Crystal & Symmetry & Case & Theory & Remark & Result \\
\hline
Cu$_{4}$RhIn$_{3}$ & P4/mmm & - & ML-r2SCAN & - & shear modulus of elasticity 33.8 GPa \\
(11$\bar{2}$2)-oriented CoNi$_{2}$Cu$_{2}$ surface & P$\bar{3}$m1 & - & ML-RPBE & - & ΔE_C (RPBE) 2.32 eV \\
TiMoGeSi$_{3}$ & P4mm & - & ML-r2SCAN & - & predicted E$_{gap}$ 0.00 eV \\
amorphous Al42Y39Ta19 oxide & - & - & ML-r2SCAN & a learned potential made the glass & static relative permittivity 15.1 \\
amorphous ZrO$_{2}$/crystalline TaW interface & - & - & ML-r2SCAN & a learned potential made the glass & unrelaxed W$_{ad}$ 3.58 J/m² \\
melt-quenched amorphous silicon aluminum yttrium oxide (Al/(Si+Al+Y) = 0.3, Y/(Si+Al+Y) = 0.13) & - & - & ML-HSE06 & a learned potential made the glass & predicted band gap (tail states included) 5.79 eV \\
Cs$_{3}$Sr$_{3}$AsP$_{2}$Se$_{12}$ & Pnma & - & ML-r²SCAN+rVV10 & - & hole eff. mass 3.8 m_0 \\
amorphous La52Ta45Hf3 oxide & - & - & ML-r²SCAN with HSE06's shift & a learned potential made the glass; this method failed a lab check & predicted Tauc band gap 5.12 eV \\
Al & Fd$\bar{3}$m & niobium dissolved at low concentration & ML-r2SCAN & - & enthalpy of dissolution of the solute from its elemental form -0.84 eV \\
(0001)-oriented NiSc$_{4}$N$_{3}$ surface & P6$_{3}$/mmc & - & ML-PBEsol & - & E$_{surf}$ 1.72 J/m² \\
melt-quenched amorphous hafnium aluminum titanium oxide (Hf$_{0.76}$Al$_{0.14}$Ti$_{0.1}$O$_{1.93}$) & - & - & ML-r²SCAN+rVV10 & a learned potential made the glass & modulus of elasticity in tension 149 GPa \\
Fm$\bar{3}$m NdSb(100)/R$\bar{3}$m CaCN$_{2}$(01$\bar{1}$2) contact & - & - & ML-r²SCAN+rVV10 with HSE06 band edges & this method failed a lab check; 4f levels left out & Schottky barrier to the conduction band 2.29 eV \\
ZrNi on AlGaN$_{2}$(0001) & - & - & ML-r²SCAN with HSE06 band edges & this method failed a lab check & Schottky barrier to the conduction band 1.09 eV \\
Na3Cr3TiTe8 & P1 & - & ML-r2SCAN & - & predicted E$_{gap}$ 0.13 eV \\
BaAgScSe3 & P21/m & F on Se's site & ML-r²SCAN+rVV10 with HSE06 band edges & further charges may be stable & donor level (1+/0) above E$_{v}$ 1.37 eV \\
(011)-oriented SnB$_{4}$O$_{8}$ surface & Pnma & - & ML-r2SCAN & - & E$_{surf}$ 0.69 J/m² \\
melt-quenched amorphous tantalum magnesium aluminum oxide (Ta$_{0.83}$Mg$_{0.11}$Al$_{0.06}$O$_{2.275}$) & - & - & ML-r²SCAN+rVV10 & a learned potential made the glass & modulus of elasticity in tension 95 GPa \\
Li2GeO3 & Pbcn & - & ML-r2SCAN & - & m$_{e}$* 0.52 m_0 \\
Li$_{3}$CoO$_{3}$ & P4$_{2}$/mnm & - & ML-r2SCAN & - & static k value 9.5 \\
melt-quenched amorphous AlSiON (31.5 at.% Al, 9.4 at.% Si, 44.9 at.% O and 14.2 at.% N) & - & - & an ML model of a learned potential & - & density 2.89 g/cm³ \\
melt-quenched amorphous indium tungsten tin gallium oxide (W/(In+W+Sn+Ga) = 0.28, Sn/(In+W+Sn+Ga) = 0.15, Ga/(In+W+Sn+Ga) = 0.08) & - & - & ML-r²SCAN+rVV10 & a learned potential made the glass & energy of formation from the elements -1.96 eV/atom \\
HfCdB & P$\bar{3}$m1 & - & ML-r²SCAN+rVV10 & - & bulk modulus B$_{0}$ 127 GPa \\
CuSe$_{2}$O$_{7}$ & P$\bar{1}$ & - & ML-r²SCAN and HSE06 & - & electronic part of the relative permittivity (ε$_{el}$) 2.87 \\
Na15C2N3O15 & I4cm & - & ML-r2SCAN & - & bulk modulus B$_{0}$ 42.2 GPa \\